ML estimates for real and hypothetical materials

formula & symmetry & method & modulus of elasticity in shear [GPa] \\
\hline
Sc$_{2}$Cu$_{2}$Al & P4/mbm & ML-r²SCAN & 41.1 \\
Ga$_{3}$AgZn$_{3}$Ge$_{2}$ & P$\bar{6}$2m & ML-r²SCAN & 16.2 \\
LaGaSn & P$\bar{6}$2m & ML-r²SCAN+rVV10 & 31.0 \\
BaMg2Sn & I4/mmm & ML-r²SCAN & 21.0 \\